Estimated by a model fitted to DFT

At the estimated r2SCAN+rVV10 level, InTe(111) covered by TiIr3(110) shows a work of separation W_sep of 2.69 J m⁻². According to estimated r2SCAN+rVV10, P-421c Pd4Se(110) on P4/mmm TiAl(101) has a work of separation W_sep of 4.6 J m⁻². At the estimated r2SCAN+rVV10 level, Cs2ZrCl6(100) covered by MgIn2S4(100) shows a work of separation W_sep of 0.22 J m⁻². At the estimated r2SCAN+rVV10 level, Fmmm Cs2P3(111) on Fm-3m CdO(100) shows a work of separation W_sep of 0.42 J m⁻². At the estimated r2SCAN+rVV10 level, trigonal SiO2(01-11) covered by Y2Ti2O7(100) shows a work of separation W_sep of 2.08 J m⁻². According to estimated r2SCAN+rVV10, Ta5B6(010) covered by IrO2(100) has a work of separation W_sep of 4.08 J m⁻². At the estimated r2SCAN+rVV10 level, trigonal SiO2(10-11) covered by GdSb(100) (remark: this method failed a lab check: work of separation) shows a work of separation W_sep of 2.09 J m⁻². According to estimated r2SCAN+rVV10, LiOH(001) covered by K2PtCl6(100) has a work of separation W_sep of 0.24 J m⁻². According to estimated r2SCAN+rVV10, the Al3Sc(111)/scheelite-type PbWO4(101) interface (remark: this method failed a lab check: a work of adhesion's change between two substrates) has a work of separation W_sep of 0.74 J m⁻². At the estimated r2SCAN+rVV10 level, NaHoS2(10-14) covered by Mg(10-10) (remark: this method failed a lab check: work of separation) shows a work of separation W_sep of 0.7 J m⁻². According to estimated r2SCAN+rVV10, Pm-3n Cr3Si(110) on P4/mmm TiAl(101) has a work of separation W_sep of 4.48 J m⁻². At the estimated r2SCAN+rVV10 level, ferroelectric orthorhombic ZrO2(100) covered by In(110) (remark: this method failed a lab check: work of separation) shows a work of separation W_sep of 0.42 J m⁻².